Wherever a method is named below, the value is a machine-learned estimate of what it would give, not a calculation or measurement. Some random noise has been added.

The predicted interface segregation energy (lowest-energy interface site minus semiconductor bulk site) for Be at a site normally held by Si at the interface that Si(001) forms with YIn3 (remark: an idealized interface), using ML-estimated r2SCAN, is -1.81 eV.
ML-estimated r2SCAN+rVV10 | the Sn(100)/PtSi(210) (MnP structure) boundary decorated with N at 1/3 monolayer coverage (remark: this method has passed no lab check, and failed one on pairs that react) | relaxed separation work | about 1.7 J/m²
ML-estimated r2SCAN puts the work of separation after relaxation for the Pd(111)/delafossite-type PdCoO2(01-12) boundary decorated with 1.3e15 atoms/cm² of Mg (remark: not checked against measurements) at 2.69 J/m2.
Q: What is the ML-estimated HSE06 overall cluster binding energy (all species neutral, positive when more stable than the fully separated parts) for a complex of one vacancy and two C and two As on adjoining lattice sites in Si (Fd-3m)? A: about 4.8 eV.
Method: ML-estimated r2SCAN; property: best-site segregation energy (interface minus semiconductor interior); structure: an extra N atom between lattice sites in the interfacial region of Ni3B/Si(110) (remark: an idealized interface); value: -1.3 eV.
Result for the Cu(001)/C-ended WC(0001) (tungsten carbide structure) interface after the addition of Mg at 1/2 monolayer coverage (remark: not checked against measurements), ML-estimated r2SCAN level, relaxed work of adhesion: about 2.00 J/m2.
The ML-estimated HSE06 value of the full dissociation energy (cost of separating the cluster into a vacancy and individual dopants, all neutral) for a vacancy whose nearest neighbours include two Bi and one Sb in Si is 5.4 eV.
Here the work of adhesion (energy per area to part the interface into relaxed surfaces, leaving the impurity where the energy is lower) for a film of Ce(111) on Sr-ended SrHfO3(101) (orthorhombic perovskite structure) with 3.8 H atoms per square nanometre at the interface (remark: this method failed a lab check: a work of adhesion's change between two substrates) is given by ML-estimated r2SCAN+rVV10 as 1.48 J/m².
For the Cr interstitial adjacent to one Zn atom in an interstitial position in Ge, ML-estimated HSE06 gives the pair binding strength (energy by which the neutral pair lies below its separate neutral constituents) as 1.10 eV.
